Estimated by a model fitted to DFT

[ML-predicted r²SCAN+rVV10] Al(111) on CaWO4(001) (scheelite structure) (remark: this method failed a lab check: a work of adhesion's change between two substrates): work of separation = 0.49 J/m^2
[ML-predicted r²SCAN+rVV10] fcc Ag(111)/orthorhombic Hf3AlN(001): work of separation = 2.5 J/m^2
[ML-predicted r²SCAN+rVV10] tetragonal Cr5B3(001)/tetragonal Ir3Si(001): work of separation = 6.81 J/m^2
[ML-predicted r²SCAN+rVV10] cubic V3Sb(110)/orthorhombic ScGe(001): work of separation = 3.58 J/m^2
[ML-predicted r²SCAN+rVV10] monoclinic Nb2Se(001)/tetragonal Hf3Si2(100): work of separation = 2 J/m^2
[ML-predicted r²SCAN+rVV10] In(101) on WSi2(101) (molybdenum disilicide structure) (remark: this method has passed no lab check, and failed one on pairs that react): work of separation = 1.71 J/m^2
[ML-predicted r²SCAN+rVV10] Al(001) on a MgWO4(−111) substrate (remark: this method failed a lab check: a work of adhesion's change between two substrates): work of separation = 1.26 J/m^2
[ML-predicted r²SCAN+rVV10] defect chalcopyrite ZnAl2Te4(100)/triclinic Nb2Se9(001): work of separation = 0.3 J/m^2
[ML-predicted r²SCAN+rVV10] tetragonal BaCu2O2(101)/orthorhombic SiSe2(110): work of separation = 0.51 J/m^2
[ML-predicted r²SCAN+rVV10] orthorhombic CaTi2O4(021)/monoclinic Sb2AsS2(20-1) (remark: this method failed a lab check: work of separation): work of separation = 1.72 J/m^2
[ML-predicted r²SCAN+rVV10] P3121 AlAsO4(01-12) on P41212 SiO2(100): work of separation = 2.77 J/m^2
[ML-predicted r²SCAN+rVV10] orthorhombic SrSi6N8(010)/orthorhombic Si2N2O(110): work of separation = 2.95 J/m^2
[ML-predicted r²SCAN+rVV10] orthorhombic CaSc2O4(001)/cubic Ag2O(100): work of separation = 1.61 J/m^2
[ML-predicted r²SCAN+rVV10] tetragonal Ta2Si(211)/tetragonal ZrH2(101): work of separation = 2.82 J/m^2
[ML-predicted r²SCAN+rVV10] Fm-3m Au(111) on Pm-3m ScAl3(100): work of separation = 2.96 J/m^2
[ML-predicted r²SCAN+rVV10] cubic ZrB12(110)/tetragonal ZnP2(001) (remark: this method failed a lab check: work of separation): work of separation = 1.82 J/m^2